Within ML-r2SCAN, Zr3Mg4In (space group P4/mmm) is found to have a resistivity times mean free path along worst axis of 31 ×10⁻¹⁶ Ω m².